## Ag(001) deposited on BeO(10−10)
ML-r²SCAN+rVV10 results
remark: this method failed a lab check
interfacial cleavage energy: 0.56 J/m^2

## Fe3Co4Zn (Im-3m)
ML-r²SCAN results
Drude plasma frequency: 5.96 eV

## Th3Ga4Si4Ge2Pb3 (Amm2), Th/Ge site exchange, charge: 0
ML-r²SCAN results
formation energy of a pair of neighbouring anti-site defects: 2.16 eV

## BeTi on amorphous HfO2 with 7 O/nm² between them
ML-r²SCAN results
remark: a learned potential made the glass
W_sep (unrelaxed): 3.45 J/m^2

## junction between In0.125Al0.875Sb and AlAs0.625Sb0.375, (001) orientation, at the in-plane lattice constant of AlSb
ML-HSE06+SOC results
remark: this method failed a lab check
conduction band offset Ec(second layer) − Ec(first layer): -0.52 eV

## K3SbO3 (P213)
ML-r²SCAN results
hole effective mass mp*: 15.0 m0

## Sc3Sn (Pm-3n)
ML-r²SCAN results
remark: without LO-TO splitting
highest phonon wavenumber at q = 0 (without LO–TO splitting): 238 cm⁻¹

## Ta2Si2C5 (P-3m1)
ML-r²SCAN results
Drude plasma frequency: 4.10 eV

## spinel iron thioindate, substitutional As impurity at the S site
ML-r²SCAN with HSE06 band edges results
remark: further charges may be stable
acceptor ionization energy (0/-): 0.82 eV

## RbCa2(HPO4)(H2PO4)3·2H2O (P1)
ML-r²SCAN results
static relative permittivity: 6.40

## Cd(0001) deposited on Li3PO4(110)
ML-r²SCAN+rVV10 with HSE06 band edges results
electron injection barrier: 4.58 eV

## Mo(110) deposited on LaPO4(010)
ML-r²SCAN+rVV10 results
remark: this method failed a lab check
interfacial cleavage energy: 0.89 J/m^2

## Ta0.76Hf0.24O2.38 glass
ML-r²SCAN+rVV10 results
remark: a learned potential made the glass
formation energy per atom: -3.18 eV atom⁻¹

## film of hexagonal C(0001) on high-temperature BaSiO3(001)
ML-r²SCAN+rVV10 with HSE06 band edges results
remark: this method failed a lab check
electron injection barrier: 4.37 eV

## Tc-doped hcp-Co at 700 K
ML-r²SCAN results
ΔG_seg at grain boundaries: -0.22 eV

## kesterite Cu2ZnGeTe4, substitutional Mg impurity at the Cu site
ML-HSE results
remark: further charges may be stable
(+/0) donor level above the valence band: 0.54 eV

## Th2Te (Pnma)
ML-HSE results
predicted band gap Eg: 0.00 eV

## Ge31N14Sb55 glass
ML-r²SCAN with HSE06's shift results
remark: a learned potential made the glass; this method failed a lab check
predicted optical band gap Eg from the Tauc plot: 0.33 eV

## In2SnTe (I-42d)
ML-r²SCAN results
remark: without LO-TO splitting
highest phonon wavenumber at q = 0 (without LO–TO splitting): 192 cm⁻¹

## scandium arsenate (ScAsO4) (C2/c)
ML-r²SCAN results
average LTC at 300 K excluding isotope scattering, from r2SCAN Boltzmann transport calculations: 6.5 W/(m K)

## (10-10)-oriented Hf3MoAl2 surface (P-3m1)
ML-r²SCAN results
γ_surf: 2.32 J/m^2

## Na2MgCu3F12 (P-31c)
ML-r²SCAN results
predicted band gap Eg: 0.00 eV

## junction between β-Al0.75In0.5Ga0.75O3 and β-Al0.75Ga1.25O3, (−201) orientation, at the in-plane lattice constant of β-Ga2O3
an ML model of a dielectric-dependent hybrid+SOC results
remark: this method failed a lab check
valence band offset Ev(first layer) − Ev(second layer): 0.41 eV

## Zr8Ta4Al2Zn (P-421c)
ML-r²SCAN results
predicted band gap Eg: 0.00 eV

## (001)-oriented YSbSe surface (P4/nmm)
ML-r²SCAN results
γ_surf: 0.44 J/m^2

## Nb3Fe12Co2Ni4 (Fm-3m)
ML-r²SCAN results
Drude plasma frequency: 2.82 eV

## Al0.75Ga0.25As/In0.0625Al0.9375As0.4375P0.5625 on InP(001)
ML-HSE06+SOC results
remark: this method failed a lab check
conduction band offset Ec(second layer) − Ec(first layer): -0.27 eV

## Ir(111)/1L-WSSe (S side down) junction
ML-r²SCAN+rVV10 results
Wad (unrelaxed): 1.19 J/m^2

## (21-31)-oriented HgAl4As4Se surface (R3m)
an ML model of the study of adsorption in HSE06+D4 (starting from r²SCAN's structures) results
E_ads of CO (HSE06+D4): -0.74 eV

## (101)-oriented CsSc9Zr5S24 surface (P2/m)
ML-r²SCAN+rVV10 results
valence band maximum below the vacuum level: 5.78 eV

## Ge50Sb23Si16Te11 glass
ML-r²SCAN with HSE06's shift results
remark: a learned potential made the glass; this method failed a lab check
predicted optical band gap Eg from the Tauc plot: 0.37 eV

## junction between KTaO3 and PbTi0.25Ge0.75O3, (001) orientation, at the in-plane lattice constant of SrTiO3
an ML model of a dielectric-dependent hybrid+SOC results
remark: this method failed a lab check
valence band offset Ev(first layer) − Ev(second layer): -1.14 eV